Calculated results with some random noise added

## anatase TiO2 (space group I41/amd), H_i interstitial beside Y in place of one Ti atom
approximate HSE06 results
transition level above valence band (+1/0): 0.85 eV

## wurtzite AlN, Hf substituting for Al paired with an Al vacancy
approximate HSE06 results
transition level for -1/-2 relative to the VBM: 2.4 eV